ML-r2SCAN gives the (11-22) surface plane of lanthanum silicide (LaSi5) (space group P6/mmm) a surface energy per unit area of 0.62 J/m^2.
ML-r2SCAN predicts that strontium lanthanum silver germanide (Sr5La5Ag2Ge6) (space group P21/c) has a formation energy of -0.72 eV atom⁻¹.
ML-r2SCAN gives melt-quenched amorphous Ti18.2B18.2O63.6 (remark: a learned potential made the glass) a total dielectric constant (electronic + ionic) of 12.8.
ML-r²SCANh gives KSrBiTeO6 (space group Pc) a formation energy of -1.79 eV atom⁻¹.
ML-PBEsol with spin–orbit coupling predicts that the Rh-Au-Bi compound RhAuBi4 (space group C2/m) has an intrinsic resistivity at 300 K of 42.5 μΩ-cm.
ML-r2SCAN gives the amorphous SiO2/HfO2 interface modified by an oxide layer of 75 at.% Tm and 25 at.% Ga on a cation basis (remark: a learned potential made the glass; this method failed a lab check; the HfO2 is largely crystalline) a shift in threshold voltage of -0.182 V.
ML-r²SCAN+rVV10 with HSE06 band edges gives Bi(0001)/MgGa2O4(001) a Schottky barrier height for electrons of 1.64 eV.
ML-r2SCAN predicts that amorphous As57Sc37Sr6 oxynitride with 6% N (remark: a learned potential made the glass) has a per-atom formation energy of -2.52 eV atom⁻¹.
ML-r2SCAN predicts that KAlHfS4 (space group P2/m) has an average electron effective mass of 0.59 m_e.
ML-r2SCAN predicts that a single Sn ↔ Ni site swap in Ni-Sn compound Ni5Sn3 (space group C2/c) (charge: 0) has an energy required to interchange two atoms on nearby lattice sites of 1.92 eV.
ML-r2SCAN gives the (111) surface plane of lanthanum rhodium scandium phosphide (LaRhScP) (space group P4/nmm) a WF of 3.24 eV.
ML-r²SCAN+rVV10 gives AlPO4(10-10) grown on Sr2SnS4(100) (remark: this method failed a lab check) an interface separation energy of 0.71 J/m^2.